Predictions of a model fitted to DFT for known or invented materials

rhombohedral RhGeSe3 [R-3, No. 148], evaluated at temperature T = 300 K; ML-r²SCAN+rVV10; phonon thermal conductivity parallel to c: 1.60 W m⁻¹ K⁻¹
monoclinic Ni2Ge3O8 [C2/m, No. 12], evaluated at temperature T = 300 K; ML-r2SCAN; phonon thermal conductivity parallel to c: 24.2 W m⁻¹ K⁻¹
monoclinic C6H6MnN4S2 [P21/c, No. 14], evaluated at temperature T = 300 K; ML-r2SCAN; phonon thermal conductivity parallel to c: 1.27 W m⁻¹ K⁻¹
Tb2PbS5 [Pbam], at 300 K; ML-r2SCAN; phonon thermal conductivity parallel to c: 3.39 W m⁻¹ K⁻¹
orthorhombic Mg2(BO3)F [Pnma, No. 62], evaluated at temperature T = 300 K; ML-r2SCAN; phonon thermal conductivity parallel to c: 8.6 W m⁻¹ K⁻¹
rhombohedral MgAlSbTe [R3m, No. 160], evaluated at temperature T = 300 K; ML-r²SCAN+rVV10; phonon thermal conductivity parallel to c: 13.2 W m⁻¹ K⁻¹
BaCa2Bi2 [P-3m1], at 300 K; ML-r²SCAN+rVV10; phonon thermal conductivity parallel to c: 3.14 W m⁻¹ K⁻¹
tetragonal SrMg2PdO5 [P4/mbm, No. 127], evaluated at temperature T = 300 K; ML-r2SCAN; phonon thermal conductivity parallel to c: 5.2 W m⁻¹ K⁻¹